Approximate values: calculated results with some random noise added.

Result for Sn migration by the vacancy mechanism in HfO2 (P21/c, monoclinic, on Hf's site, paired with a vacancy of Hf, charge -4), approximate r2SCAN meta-GGA level, (1 0 0) in-plane migration barrier (upper bound): 2.79 eV.
System: the junction between CaZrO3 and LaSc0.5Lu0.5O3 on CaZrO3(001); functional: approximate dielectric-dependent hybrid+SOC; valence band lineup (CaZrO3 measured from LaSc0.5Lu0.5O3): -1.1 eV.
For the O-O pair (O_i–O_i) in bixbyite O3Y2, we find the approximate HSE06 hybrid DFT metastable triple acceptor level (-3/-2) below Ec to be about 2.13 eV.
For the conduction band lineup (MoSeTe measured from WSeS) for a MoSeTe/WSeS van der Waals heterostructure, the approximate r2SCAN+rVV10 with HSE06 band edges value is 1.12 eV.
Property: highest transition state energy for dopant hopping; system: vacancy-assisted diffusion of substitutional Pt on W sites in W; approximate r2SCAN meta-GGA value: 1.19 eV.
The approximate r2SCAN+rVV10 with HSE06 band edges prediction for the valence band lineup (MoSe2 measured from BiTeI) of a BiTeI/MoSe2 van der Waals heterostructure (remark: this method failed a lab check: barrier for holes) is 0.6 eV.
Using approximate r2SCAN (VASP, relaxed), we find that the energy of segregation from the bulk for the Sb_Si defect coordinated to 1 Zr and 4 Si at site 2 in plane 2 of Si/a-Zr0.50Si0.50 junction sample 2 is -0.99 eV.
For a system consisting of a Mo0.75W0.25Se2/ZrSSe van der Waals heterostructure (remark: this method failed a lab check: barrier for holes), the approximate r2SCAN+rVV10 with HSE06 band edges valence band lineup (ZrSSe measured from Mo0.75W0.25Se2) is -0.64 eV.
The valence band lineup (CdS0.0625Se0.625Te0.3125 measured from In0.125Ga0.875As0.125Sb0.875) for the junction between CdS0.0625Se0.625Te0.3125 and In0.125Ga0.875As0.125Sb0.875 on GaSb(110), according to approximate HSE06+SOC, is -1.10 eV.
Approximate HSE06 hybrid DFT | interstitial Fe (Fe_i) diffusion in θ-Al2O3 (C2/m, No. 12, triply positive, unpaired electrons: 5) | migration barrier along [0 1 0] | 0.8 eV
Based on approximate r2SCAN meta-GGA, the E(d = 4.31 Å) − E(nearest pair) for q = -2 (lowest found) for the F-vacancy pair (F_O–V_In) in c-In2O3 is estimated at 0.66 eV.
With approximate r2SCAN+rVV10 with HSE06 band edges, the conduction band lineup (BaTiF6 measured from CdSe) for rhombohedral BaTiF6(10-10) on hexagonal CdSe(11-20) is about 0.2 eV.
For Ru migration by the interstitial mechanism in TiO2 (P42/mnm, rutile, charge +4, unpaired electrons: 2) (remark: r2SCAN's barrier changed by -0.53 eV from the smaller supercell to the larger, so it may not be converged in the cell's size), we find the approximate HSE06 hybrid DFT ΔEm for migration in the (0 0 1) plane to be about 1.84 eV.
Approximate HSE06 hybrid DFT | vacancy-assisted diffusion of substitutional Zr on La sites in hexagonal La2O3 (P-3m1, No. 164, doubly negative) | highest transition state energy for dopant hopping | 1.96 eV
